Lu/O-terminated diamond(001) | ML-DFT (r2SCAN) | interface energy per unit area -7.10 J m-2
amorphous Hf50Ti47Ta3 oxide | ML-r²SCAN with HSE06's shift (remark: a learned potential made the glass; this method failed a lab check) | estimated optical band gap (Tauc) 4.20 eV